Mn2 Sc1 Ta1 (space group #38) / ML-r2SCAN / predicted band gap: 0.0 eV
C11H10O2 (space group #2) / ML-r2SCAN+rVV10 / predicted band gap: 2.8 eV